Formula	Space group	System	Method	Remark	Result
monoclinic Nb4Si2In5	P2/m	-	ML-r²SCAN	-	N(E_F) 0.400 per eV per atom
orthorhombic IrTiHf	Cmcm	-	ML-r²SCAN	-	A^U 0.195
rhombohedral ordered K2.5Na1.5InI3Br3	R-3m	-	ML-r2SCAN+rVV10	-	conduction-band effective mass parallel to the ab plane 0.98 m_e
GaInP2	I-42d	P on In's site, in the growth that favours it most	ML-r2SCAN with HSE06 band edges	further charges may be stable	defect formation energy at the valence band maximum (q = +2) 0.02 eV